| crystal | symmetry | functional | plasma frequency [eV] |
|---|---|---|---|
| rhombohedral Li3MnFeCo4Te12 | R-3m, #166 | ML-r2SCAN | 2.22 |
| monoclinic Ag2MnPdO4 | P2/m, #10 | ML-r2SCAN+U | 1.02 |